# Surrogate-model predictions for possibly hypothetical materials (not simulated directly)

(112̄0) Sr₅Si₆Se₂S₄ surface (space group #156) by ML-r²SCAN+rVV10 → ionization potential (IP) 3.80 eV
(001) SrVO₃Cl surface (space group #62) by ML-r²SCAN+rVV10 → ionization potential (IP) 7.63 eV